In$_2$Rh$_2$Ru$_3$Zn$_4$ (space group Amm2, No. 38) by ML-r2SCAN => imaginary part of the dielectric constant due to interband transitions at 1.25 eV 29.1